Yes — the room-temperature ML-estimated volume per atom of BaAlBiSe4 is 29.3 Å³ per atom.
Yes — the room-temperature ML-estimated volume per atom of Rb2MgGe3Se8 is 29.3 Å³ per atom.